Values estimated by a neural network:

TaS₂(0001) deposited on trigonal SiO₂(101̄0); ML-r2SCAN+rVV10 (remark: this method failed a lab check); ideal work of separation: 0.63 J/m^2
NiAl(110) deposited on SiGe(110); ML-r2SCAN+rVV10 (remark: this method failed a lab check); ideal work of separation: 2.41 J/m^2
SrSb₂O₆(101̄2) deposited on ZnTiO₃(0001); ML-r2SCAN+rVV10 (remark: this method failed a lab check); ideal work of separation: 1.15 J/m^2
AcH₂(111) deposited on BaSiO₃(001), fit 2; ML-r2SCAN+rVV10 (remark: this method failed a lab check); ideal work of separation: 0.58 J/m^2
SrMg₂Sb₂(0001) deposited on GeSb₂Te₄(0001); ML-r2SCAN+rVV10 (remark: this method failed a lab check); ideal work of separation: 0.42 J/m^2
Pm-3m NbRh3(111) on Pm-3m HoRh(100), fit 4; ML-r2SCAN+rVV10 (remark: this method failed a lab check); ideal work of separation: 4.30 J/m^2
Ge(111) deposited on SmRh(110); ML-r2SCAN+rVV10 (remark: this method failed a lab check); ideal work of separation: 2.50 J/m^2
Th(100) deposited on Ni₃Ge(110), fit 3; ML-r2SCAN+rVV10 (remark: this method failed a lab check); ideal work of separation: 4.24 J/m^2